Predictions of a model fitted to DFT for known or invented materials (not simulated directly)

potassium neodymium palladium oxide KNdPdO3 (C2/m, No. 12) by ML-r²SCAN → average volume per atom 15.5 Å3/atom
Ce2Au4AsMg3 (P-4m2, No. 115) by ML-r²SCAN → average volume per atom 22.1 Å3/atom
CaS2O5 (C2/c) by ML-r²SCAN+rVV10 → average volume per atom 15.4 Å3/atom
yttrium europium gallium oxide Y3Eu2Ga3O12 (Ia-3d, No. 230) by ML-r²SCAN → average volume per atom 13.0 Å3/atom